Properties predicted by machine learning for materials that may not exist (not calculations)

amorphous Sc0.8B0.2O1.5 on GaN / ML-r2SCAN with hybrid band edges (remark: a learned potential made the glass; this method failed a lab check) / barrier height for electrons going from GaN to Sc0.8B0.2O1.5: 2.17 eV
amorphous Sm0.7Si0.3O1.65 on GaN / ML-r2SCAN with hybrid band edges (remark: a learned potential made the glass; this method failed a lab check; 4f levels left out) / barrier height for electrons going from GaN to Sm0.7Si0.3O1.65: 2.14 eV
a-Sc0.9Zr0.1O1.55 in contact with SiGe / ML-r2SCAN with hybrid band edges (remark: a learned potential made the glass; this method failed a lab check) / barrier height for electrons going from SiGe to Sc0.9Zr0.1O1.55: 1.97 eV
a-NbSbO5 in contact with 3C-SiC / ML-r2SCAN with hybrid band edges (remark: a learned potential made the glass; this method failed a lab check) / barrier height for electrons going from 3C-SiC to NbSbO5: 0.59 eV
a-Al0.9La0.1O1.5 in contact with Ge / ML-r2SCAN with hybrid band edges (remark: a learned potential made the glass; this method failed a lab check) / barrier height for electrons going from Ge to Al0.9La0.1O1.5: 2.95 eV
a-Si0.8Hf0.2O1.71N0.19 in contact with Ge / ML-r2SCAN with hybrid band edges (remark: a learned potential made the glass; this method failed a lab check) / barrier height for electrons going from Ge to Si0.8Hf0.2O1.71N0.19: 3.85 eV
a-Si0.7Er0.3O1.35N0.34 in contact with 4H-SiC / ML-r2SCAN with hybrid band edges (remark: a learned potential made the glass; this method failed a lab check; 4f levels left out) / barrier height for electrons going from 4H-SiC to Si0.7Er0.3O1.35N0.34: 1.87 eV
a-Ti0.7Si0.3O2 in contact with Si3Ge / ML-r2SCAN with hybrid band edges (remark: a learned potential made the glass; this method failed a lab check) / barrier height for electrons going from Si3Ge to Ti0.7Si0.3O2: 0.75 eV